Machine-learning estimates, not calculations

ML-estimated HSE06 hybrid DFT gives a K-for-Hf substitution next to an Y-for-Hf substitution in monoclinic hafnium dioxide in #14 (remark: shallow levels aren't counted) a (0/2-) CTL above the VBM of 1.2 eV.
ML-estimated HSE06 hybrid DFT predicts that a Ga-for-Zr substitution next to a Sc-for-Hf substitution in monoclinic hafnium zirconate in #7 (ordered alloy) has a pair binding energy (Ga$_\text{Zr}^{-}$ + Sc$_\text{Hf}^{-}$ ⇌ (Ga$_\text{Zr}$-Sc$_\text{Hf}$)$^{2-}$, positive means attraction) of -0.07 eV.
surrogate HSE06 hybrid DFT predicts that a Sr-for-W substitution next to Ni in an interstitial position in 2H-tungsten(IV) selenide has a pair binding energy (neutral pair from neutral constituents, positive means attraction) of 1.25 eV.
surrogate HSE06 hybrid DFT predicts that vacancy-mediated Ge diffusion on the Sn sublattice in tetragonal tin(IV) oxide in #136 (rutile, q=-4) has a migration barrier of 2.45 eV.
ML-predicted HSE06 hybrid DFT predicts that a Ti-for-Hf substitution next to C in an interstitial position in zircon-type hafnium(IV) silicate has a pair binding energy (Ti$_\text{Hf}^{0}$ + C$_\text{i}^{2+}$ ⇌ (Ti$_\text{Hf}$-C$_\text{i}$)$^{2+}$, positive means attraction) of 1.42 eV.
ML-HSE06 hybrid DFT predicts that P on O's site next to Ta on La's site in hexagonal La2O3 in P-3m1 has a pair binding energy (neutral pair from neutral constituents, positive means attraction) of 2.84 eV.
ML-predicted HSE06 hybrid DFT predicts that Ag hopping between interstitial positions in hexagonal gallium mononitride in #186 (wurtzite, q=+1) has a migration barrier of 0.88 eV.
ML-estimated r2SCAN meta-GGA gives vacancy-mediated As diffusion on the Si sublattice in cubic carborundum in #216 (3C, q=-1) a migration barrier of 3.91 eV.
surrogate HSE06 hybrid DFT predicts that an Ag-for-Zn substitution next to Co in an interstitial position in wurtzite zinc monoxide in #186 (remark: shallow levels aren't counted) has a (2+/+) CTL above the VBM of 0.81 eV.
surrogate HSE06 hybrid DFT gives a native C interstitial next to N in an interstitial position in diamond (carbon) (remark: shallow levels aren't counted) a (0/-) CTL above the VBM of 3.65 eV.
surrogate HSE06 hybrid DFT gives a Na-for-Zr substitution next to Cl in an interstitial position in zircon-type ZrSiO$_{4}$ (remark: shallow levels aren't counted) a (3-/4-) CTL above the VBM of 5.23 eV.
ML-estimated HSE06 hybrid DFT gives Cu in an interstitial position next to Ni in an interstitial position in c-elemental silicon (remark: shallow levels aren't counted) a (+/0) CTL above the VBM of 0.97 eV.
surrogate r2SCAN meta-GGA predicts that Pd hopping between interstitial positions in hexagonal aluminium nitride in #186 (wurtzite, q=+2) has a migration barrier of 1.53 eV.
ML-predicted HSE06 hybrid DFT gives a Lu-for-Zn substitution next to a Si-for-Zn substitution in zincblende zinc(II) sulfide a pair binding energy (p-type limit, E$_{F}$ = E$_{v}$, positive means attraction) of -0.67 eV.
ML-predicted HSE06 hybrid DFT gives a Li-for-Ga substitution next to a native O interstitial in beta-gallia (remark: shallow levels aren't counted) a (-/2-) CTL above the VBM of 2.6 eV.
surrogate HSE06 hybrid DFT predicts that a Si vacancy defect next to vanadium in an interstitial position in β-trisilicon tetranitride has a pair binding energy (neutral pair from neutral constituents, positive means attraction) of 8.61 eV.
estimated r2SCAN meta-GGA predicts that Ar hopping between interstitial positions in cubic yttrium(III) oxide in #206 (bixbyite, q=0) has a migration barrier of 1.38 eV.
surrogate HSE06 hybrid DFT predicts that O on S's site next to Si on W's site in 2H-WS2 in P63/mmc (remark: shallow levels aren't counted) has a (0/-) CTL above the VBM of 0.34 eV.
surrogate HSE06 hybrid DFT gives an As-for-In substitution next to a Ga-for-In substitution in ZB indium monophosphide (remark: shallow levels aren't counted) a (+/0) CTL above the VBM of 0.89 eV.
surrogate HSE06 hybrid DFT predicts that a Ga-for-Te substitution next to a Mg-for-Zn substitution in sphalerite zinc telluride has a pair binding energy (neutral pair from neutral constituents, positive means attraction) of 0.31 eV.
surrogate HSE06 hybrid DFT predicts that a Sn-for-Cu substitution next to an Y-for-Cu substitution in cubic dicopper oxide in #224 has a pair binding energy (Sn$_\text{Cu}^{+}$ + Y$_\text{Cu}^{2+}$ ⇌ (Sn$_\text{Cu}$-Y$_\text{Cu}$)$^{3+}$, positive means attraction) of -0.86 eV.
estimated HSE06 hybrid DFT gives a B-for-Mg substitution next to a native Mg interstitial in periclase (magnesium monoxide) a pair binding energy (p-type limit, E$_{F}$ = E$_{v}$, positive means attraction) of 0.43 eV.
ML-estimated HSE06 hybrid DFT predicts that a Hf-for-In substitution next to a P-for-Zn substitution in monoclinic indium gallium zinc oxide in #10 (ordered alloy) (remark: shallow levels aren't counted) has a (4+/2+) CTL below the CBM of 0.91 eV.
surrogate HSE06 hybrid DFT gives a Fe-for-Ge substitution next to Mn in an interstitial position in rutile germanium oxide a pair binding energy (Fe$_\text{Ge}^{-}$ + Mn$_\text{i}^{0}$ ⇌ (Fe$_\text{Ge}$-Mn$_\text{i}$)$^{-}$, positive means attraction) of 0.73 eV.